HgPtCl₆ (R3̄) by ML-DFT-r2SCAN => mh 2.66 m₀
Y₄Ir₄In₃ (C2/c) by ML-DFT-r2SCAN => ħω_p 2.50 eV
Ca₃SbAs (Pmmn) by ML-r2SCAN+rVV10 => mh 0.52 m₀
VYO4 (Cmcm) by ML-r2SCAN+U => mh 2.96 m₀
(NH₄)₂TiF₅(100) surface (Pnma), from the bulk band edges by ML-DFT-HSE06 => ionization potential 5.44 eV
Bi₂P₄O₁₃ (C2/c) by ML-r2SCAN, quasi-harmonic to first order => average linear CTE at room temperature (r2SCAN) 8.8 ppm/°C
Ge(100)–FeSn interface by ML-r2SCAN with HSE06 band edges (remark: this method failed a lab check) => n-type SBH 0.56 eV
Si(110)–HfRu interface by ML-r2SCAN with HSE06 band edges (remark: this method failed a lab check) => n-type SBH 0.41 eV